Machine-learning estimates, not calculations

With ML-estimated HSE, we obtain for a substitutional Nb impurity at the Al site adjacent to an Al vacancy defect in AlN a binding energy (positive if they attract) (between neutral defects) of 5.39 eV.
Calculations on As on Ge's site next to interstitial Cr in diamond-cubic Ge [Fd-3m] with surrogate HSE yield a binding energy (positive if they attract) (between neutral defects) of 0.26 eV.